| Formula | Symmetry | Method | Remark | Result |
|---|---|---|---|---|
| In0.8125Ga0.1875As0.5625P0.4375/In0.4375Ga0.5625Sb on InP(001) | - | ML-HSE06 + SOC | this method failed a lab check | E_c(In₀.₄₃₇₅Ga₀.₅₆₂₅Sb) - E_c(In₀.₈₁₂₅Ga₀.₁₈₇₅As₀.₅₆₂₅P₀.₄₃₇₅) 0.54 eV |
| bilayer NiI2 | - | ML-r2SCAN+rVV10 | this method failed a lab check | work of separation 0.228 J/m^2 |
| monoclinic Sr₂DyTaTe₆ | P2₁/c, #14 | ML-r2SCANh | - | total (electronic + ionic) dielectric constant 32.9 |
| Ga₀.₈₁₂₅Al₀.₁₈₇₅P/In₀.₉₃₇₅Al₀.₀₆₂₅As₀.₃₁₂₅P₀.₆₈₇₅ interface, pseudomorphic on In₀.₂₅Al₀.₇₅P(001) | - | ML-HSE06 + SOC | this method failed a lab check | E_v(Al₀.₁₈₇₅Ga₀.₈₁₂₅P) - E_v(In₀.₉₃₇₅Al₀.₀₆₂₅As₀.₃₁₂₅P₀.₆₈₇₅) -0.43 eV |
| NaSbO₃/PbGe₀.₇₅Ti₀.₂₅O₃ interface, pseudomorphic on PbTiO₃(001) | - | an ML model of a dielectric-dependent hybrid + SOC | this method failed a lab check | E_v(NaSbO₃) - E_v(PbTi₀.₂₅Ge₀.₇₅O₃) -1.61 eV |
| amorphous Ge61Y33Mg6 oxide | - | ML-r2SCAN meta-GGA | a learned potential made the glass | formation energy E_f -2.66 eV per atom |
| orthorhombic C₂H₈Sb₂O₃ | Pna2₁, #33 | ML-r2SCAN+rVV10 | - | predicted energy gap 3.62 eV |
| trigonal ZrScTa₃Nb₃C₈ | P3, #143 | ML-r2SCAN meta-GGA | - | plasma frequency ω_p 4.10 eV |
| triclinic C₈H₁₀O₃ | P1̄, #2 | ML-r2SCAN meta-GGA | - | r2SCAN electronic dielectric constant 2.70 |
| Y4SnTe3 | Cmmm | ML-HSE06 hybrid DFT | - | predicted energy gap 0.00 eV |
| tetragonal FeSbTeO₆ | P4₂nm, #102 | ML-r2SCAN+U | - | incompressibility 178 GPa |
| Mo with K in solid solution (850 K) | - | ML-r2SCAN meta-GGA | - | GB segregation free energy -2.24 eV |